Approximate values: calculated results with some random noise added.

We consider the (F_O + V_Al) complex in corundum (Al2O3) (remark: v_Al can rearrange into a lower defect), for which the approximate PBE0 binding energy (positive if they attract) (F_O(+1) + v_Al(-3) → F_O–v_Al(-2)) is about 1.53 eV.
Approximate r2SCAN predicts the binding energy (positive if they attract) (N_Se(0) + N_Se(0) → N_Se–N_Se(0)) for the (N_Se + N_Se) complex in 2H-WSe2 to be about 0.2 eV.
Method: approximate r2SCAN (VASP, unrelaxed, k points: 2); property: segregation energy from the bulk; structure: the boron dopant replacing silicon at site 1 of atomic plane 2 (coordinated by 4 Si) at the interface between silicon and amorphous Ti0.50Si0.50, sample 23; value: -0.6 eV.
The approximate r2SCAN functional places the migration barrier (in all three dimensions) for diffusion of interstitial N in bixbyite Sc2O3 (Ia-3, charge state +3) at 0.98 eV.
With exchange and correlation described by approximate r2SCAN, the energy relative to the main interface site (in place of Si, in the second atomic layer of Si0.75Ge0.25) for Mg_Ge or Mg_Si at the interface between Si and the Si0.75Ge0.25(001) substrate (1.66×10¹⁴ cm⁻²) (remark: the alloy is an ordered stand-in) is 0.03 eV.
The approximate r2SCAN number for the segregation energy (from the interior of Si) of substitutional Be on Ge or Si sites at the Ge/Si(001) interface (0.84×10¹⁴ cm⁻²) is -1.2 eV.
